Predictions of a model fitted to DFT for possibly hypothetical materials.

## trigonal SnPt3Sc2(10-11) surface in No. 164
ML-RPBE results
RPBE-calculated hydrogen adsorption energy ΔE_H*: -0.3 eV

## hexagonal PdK2O3(10-10) surface in No. 193, from the bulk band edges
ML-r2SCAN results
ionization energy: 2.9 eV